Neural-network predictions.

Calculations on V4Ba2Se3O18 (No. 15) with ML-DFT (r2SCAN) yield a shear elastic modulus of 20.0 GPa.
Calculations on ScTiCu4Be2 (I41/amd) with ML-DFT (r2SCAN) yield a shear elastic modulus of 55 GPa.
Calculations on ReZr2 (No. 136) with ML-DFT (r2SCAN) yield a shear elastic modulus of 47.5 GPa.
With ML-DFT (r2SCAN), we obtain for InMg9Ti2 (No. 123) a shear elastic modulus of 31.2 GPa.
With ML-DFT (r2SCAN), we obtain for TiCdAg2Se2Te2 (No. 23) a shear elastic modulus of 9.8 GPa.
With ML-DFT (r2SCAN), we obtain for Ca3Sr3Sb2As2 (No. 4) a shear elastic modulus of 24.3 GPa.
With ML-r2SCAN+rVV10, we obtain for BaRuN3 (P2221) a shear elastic modulus of 27.4 GPa.
Calculations on Bi3SbS6 (No. 36) with ML-r2SCAN+rVV10 yield a shear elastic modulus of 13.9 GPa.
With ML-DFT (r2SCAN), we obtain for PaCa2N3 (No. 12) a shear elastic modulus of 80 GPa.
Calculations on La8CoGa3 (P63mc) with ML-DFT (r2SCAN) yield a shear elastic modulus of 16.8 GPa.
With ML-DFT (r2SCAN), we obtain for TmCuS2 (No. 156) a shear elastic modulus of 39.2 GPa.
With ML-DFT (PBEsol), we obtain for Ga12PtCa2 (No. 123) a shear elastic modulus of 25.2 GPa.
With ML-DFT (r2SCAN), we obtain for Pd7Mg (No. 225) a shear elastic modulus of 51 GPa.
With ML-DFT (r2SCAN), we obtain for OsCoMn2C (No. 6) a shear elastic modulus of 102 GPa.
Calculations on Fe4ReB3 (No. 140) with ML-DFT (r2SCAN) yield a shear elastic modulus of 119 GPa.
With ML-DFT (r2SCAN), we obtain for Au10In6LaAc3Ca4 (No. 115) a shear elastic modulus of 20.7 GPa.
With ML-DFT (r2SCAN), we obtain for K2Mo2O7 (potassium dimolybdate) (No. 164) a shear elastic modulus of 13.0 GPa.
Calculations on ZnVCa3Po3O12 (No. 2) with ML-DFT (r2SCAN) yield a shear elastic modulus of 37.2 GPa.
Calculations on PuNa4O5 (No. 87) with ML-r2SCAN+U yield a shear elastic modulus of 42.5 GPa.
With ML-DFT (r2SCAN), we obtain for Ru3IrSi4 (Im-3m) a shear elastic modulus of 101 GPa.
Calculations on MnCrIn3Rh2 (P1) with ML-DFT (r2SCAN) yield a shear elastic modulus of 44.7 GPa.
Calculations on BeIrSr2 (No. 160) with ML-DFT (r2SCAN) yield a shear elastic modulus of 10.7 GPa.
Calculations on SnHf6ThO16 (No. 111) with ML-DFT (r2SCAN) yield a shear elastic modulus of 51 GPa.
With ML-r2SCAN+rVV10, we obtain for InSb14Te21OsRh3 (Pm) a shear elastic modulus of 24.4 GPa.
Calculations on CdY2Ca7Ge7F50 (No. 2) with ML-DFT (r2SCAN) yield a shear elastic modulus of 26.8 GPa.
With ML-DFT (r2SCAN), we obtain for In7Rh4La3 (No. 12) a shear elastic modulus of 26.8 GPa.
Calculations on MoV2RuO10 (No. 4) with ML-r2SCAN+U yield a shear elastic modulus of 34.6 GPa.
With ML-r2SCAN+U, we obtain for S6HgMnO8 (No. 166) a shear elastic modulus of 10.7 GPa.
With ML-r2SCAN+rVV10, we obtain for NbCrGaO7 (No. 147) a shear elastic modulus of 36.4 GPa.
Calculations on Sc2Ca2O5 (No. 12) with ML-DFT (r2SCAN) yield a shear elastic modulus of 66 GPa.
With ML-DFT (r2SCAN), we obtain for Ce2Zr2Sn2N3 (P-6m2) a shear elastic modulus of 64 GPa.
Calculations on La2Ag3AuAs4 (P-4m2) with ML-DFT (r2SCAN) yield a shear elastic modulus of 24.0 GPa.